Estimates for ideal, clean interfaces

At the ML-predicted r2SCAN+rVV10 level, the orthorhombic TaB(001)/tetragonal ZrO2(100) interface (remark: this method failed a lab check: work of separation) shows a work of interfacial separation of 2.52 J/m².